# Properties predicted by machine learning for possibly hypothetical materials (not simulated directly)

[ML-r2SCAN] CdLiKS₂ [I-4m2, no. 119]: hole mass = 1.22 mₑ
[ML-r2SCAN] Ir₃Zn₂ [R-3m, no. 166], neutral vacancy on the Zn sublattice, Zn-rich: E_form = 1.65 eV